# Values estimated by a neural network for real and hypothetical materials

* glassy Ge-Se-Te-Ga (35 at.% Se, 20 at.% Te and 7 at.% Ga, balance Ge): ML-r2SCAN+D3 (remark: a learned potential made the glass) predicted bandgap energy with band tails omitted 1.30 eV
* amorphous As66Tm34 oxide: ML-r2SCAN meta-GGA (remark: a learned potential made the glass) predicted electronic gap counting tail states 3.55 eV
* glassy lanthanum silicon aluminum oxide (Si/(La+Si+Al) = 0.2, Al/(La+Si+Al) = 0.16): ML-r2SCAN meta-GGA (remark: a learned potential made the glass) predicted electronic gap counting tail states 4.23 eV
* glassy lanthanum silicon aluminum oxide (Si/(La+Si+Al) = 0.39, Al/(La+Si+Al) = 0.13): ML-r2SCAN meta-GGA (remark: a learned potential made the glass) predicted electronic gap counting tail states 4.48 eV
* glassy titanium lanthanum silicon oxide (La/(Ti+La+Si) = 0.38, Si/(Ti+La+Si) = 0.15): ML-HSE06 hybrid DFT (remark: a learned potential made the glass) predicted electronic gap counting tail states 4.59 eV
* amorphous Si65Mg21La14 oxynitride with 7% N: ML-r2SCAN meta-GGA (remark: a learned potential made the glass) predicted electronic gap counting tail states 3.85 eV
* glassy Se-As-Te-Sb (34 at.% As, 18 at.% Te and 7 at.% Sb, balance Se): ML-HSE06 hybrid DFT (remark: a learned potential made the glass) predicted bandgap energy with band tails omitted 1.78 eV
* glassy SiLaScON (28.4 at.% Si, 6.2 at.% La, 4.3 at.% Sc, 37.8 at.% O and 23.2 at.% N): ML-HSE06 hybrid DFT (remark: a learned potential made the glass) predicted electronic gap counting tail states 4.32 eV
* amorphous As48Ge6Se46: ML-r2SCAN+D3 (remark: a learned potential made the glass) predicted bandgap energy with band tails omitted 1.60 eV
* glassy SiAlSrYON (20.7 at.% Si, 12.9 at.% Al, 1.5 at.% Sr, 1.8 at.% Y, 59.3 at.% O and 3.8 at.% N): ML-HSE06 hybrid DFT (remark: a learned potential made the glass) predicted electronic gap counting tail states 5.08 eV
* glassy yttrium silicon oxide (Si/(Y+Si) = 0.41): ML-r2SCAN meta-GGA (remark: a learned potential made the glass) predicted electronic gap counting tail states 4.54 eV
* glassy aluminum silicon tantalum scandium oxide (Si/(Al+Si+Ta+Sc) = 0.3, Ta/(Al+Si+Ta+Sc) = 0.29, Sc/(Al+Si+Ta+Sc) = 0.1): ML-r2SCAN meta-GGA (remark: a learned potential made the glass) predicted electronic gap counting tail states 3.89 eV
* amorphous Ga5Si4Se91: ML-r2SCAN+D3 (remark: a learned potential made the glass) predicted bandgap energy with band tails omitted 1.55 eV
* glassy S-Ge-Si (22 at.% Ge and 8 at.% Si, balance S): ML-HSE06 hybrid DFT (remark: a learned potential made the glass) predicted bandgap energy with band tails omitted 3.20 eV
* glassy Si-Ti-O (cation ratio Si:Ti = 80:20): ML-HSE06 hybrid DFT (remark: a learned potential made the glass) predicted electronic gap counting tail states 5.13 eV
* glassy aluminum silicon tantalum oxide (Si/(Al+Si+Ta) = 0.28, Ta/(Al+Si+Ta) = 0.11): ML-HSE06 hybrid DFT (remark: a learned potential made the glass) predicted electronic gap counting tail states 5.24 eV
* amorphous Si69Ta18Al13 oxynitride with 34% N: ML-HSE06 hybrid DFT (remark: a learned potential made the glass) predicted electronic gap counting tail states 3.49 eV
* (SiO$_2$)$_{0.862}$(MgO)$_{0.113}$(La$_2$O$_3$)$_{0.026}$ glass: ML-HSE06 hybrid DFT (remark: a learned potential made the glass) predicted electronic gap counting tail states 5.75 eV
* glassy S-Se-Sb-Ga (28 at.% Se, 22 at.% Sb and 11 at.% Ga, balance S): ML-r2SCAN+D3 (remark: a learned potential made the glass) predicted bandgap energy with band tails omitted 1.34 eV
* amorphous Si83La17 oxide: ML-r2SCAN meta-GGA (remark: a learned potential made the glass) predicted electronic gap counting tail states 4.55 eV
* glassy S-Se-As-Si (41 at.% Se, 9 at.% As and 5 at.% Si, balance S): ML-r2SCAN+D3 (remark: a learned potential made the glass) predicted bandgap energy with band tails omitted 1.96 eV
* glassy strontium yttrium aluminum silicon oxide (Y/(Sr+Y+Al+Si) = 0.33, Al/(Sr+Y+Al+Si) = 0.17, Si/(Sr+Y+Al+Si) = 0.15): ML-HSE06 hybrid DFT (remark: a learned potential made the glass) predicted electronic gap counting tail states 4.91 eV
* glassy Te-S-Sb (45 at.% S and 6 at.% Sb, balance Te): ML-HSE06 hybrid DFT (remark: a learned potential made the glass) predicted bandgap energy with band tails omitted 1.38 eV
* glassy silicon yttrium magnesium oxide (Y/(Si+Y+Mg) = 0.27, Mg/(Si+Y+Mg) = 0.24): ML-HSE06 hybrid DFT (remark: a learned potential made the glass) predicted electronic gap counting tail states 5.62 eV
* glassy aluminum silicon oxide (Si/(Al+Si) = 0.49): ML-r2SCAN meta-GGA (remark: a learned potential made the glass) predicted electronic gap counting tail states 4.54 eV
* glassy SiAlMgScON (15.4 at.% Si, 13.2 at.% Al, 12.3 at.% Mg, 3.1 at.% Sc, 33.7 at.% O and 22.4 at.% N): ML-r2SCAN meta-GGA (remark: a learned potential made the glass) predicted electronic gap counting tail states 3.05 eV
* glassy Te-Si-As (19 at.% Si and 18 at.% As, balance Te): ML-HSE06 hybrid DFT (remark: a learned potential made the glass) predicted bandgap energy with band tails omitted 1.55 eV
* amorphous Sb21Si18Te18Se43: ML-r2SCAN+D3 (remark: a learned potential made the glass) predicted bandgap energy with band tails omitted 1.65 eV
* amorphous Ta48Si42Mg10 oxide: ML-HSE06 hybrid DFT (remark: a learned potential made the glass) predicted electronic gap counting tail states 4.91 eV
* glassy SiAlON (32.1 at.% Si, 2.4 at.% Al, 60.9 at.% O and 4.6 at.% N): ML-HSE06 hybrid DFT (remark: a learned potential made the glass) predicted electronic gap counting tail states 5.50 eV
* amorphous Sb17Si13S64Te6: ML-r2SCAN+D3 (remark: a learned potential made the glass) predicted bandgap energy with band tails omitted 1.85 eV
* glassy silicon yttrium titanium oxide (Y/(Si+Y+Ti) = 0.32, Ti/(Si+Y+Ti) = 0.13): ML-HSE06 hybrid DFT (remark: a learned potential made the glass) predicted electronic gap counting tail states 4.72 eV